# ML estimates for known or invented materials (not calculations)

Calculations on RbSrErTe4 (space group P-1) with ML-r2SCAN+rVV10 yield a mh* of 0.70 mₑ.
Calculations on Rb₄NaGeO₃(NH)(NH₂) (space group C2/c) with ML-r²SCAN yield a mh* of 13.3 mₑ.
With ML-r2SCAN+U, we obtain for BTiF₆ (space group I4/mmm) a mh* of 18.5 mₑ.
With ML-r²SCAN, we obtain for Ag4(SeO4)Te (space group P213) a mh* of 5.7 mₑ.